formula & symmetry & case & method & work function [eV] \\
\hline
(118)-oriented Zr$_6$V$_4$Ga$_2$Ni$_{12}$Pt$_9$ surface & No. 139 & - & ML-DFT-r2SCAN & 4.35 \\
Zr8Cu3Au3Se8 & P-3m1 & (0001) surface & ML-r2SCAN+rVV10 & 4.91 \\